These calculated values have been blurred a little, so none is exact

{"compound": "alpha-Al2O3", "space_group": "R-3c", "system": "complex of substitutional Zn on the Al sublattice and a V_Al vacancy", "method": "approximate HSE06", "remark": "Zn_Al–v_Al can rearrange into a lower defect; v_Al can rearrange into a lower defect", "binding energy of the -2 complex [eV]": 0.2}
{"compound": "MgO", "space_group": "Fm-3m", "system": "complex of a B_Mg substitution and a gallium atom occupying a magnesium site", "method": "approximate HSE06", "remark": "B_Mg–Ga_Mg(-2) has rearranged away from the named sites", "energy released by the reaction B_Mg(-1) + Ga_Mg(-1) → B_Mg–Ga_Mg(-2) [eV]": 1.65}
{"compound": "AlN", "space_group": "P63mc", "system": "Hf(Al) diffusing via V(Al) with charge -2, wurtzite", "method": "approximate HSE06", "migration enthalpy (in all three dimensions) [eV]": 3.11}
{"compound": "BN", "system": "Zr_i in charge state +2, zinc-blende", "method": "approximate r2SCAN", "migration barrier (in all three dimensions) [eV]": 3.38}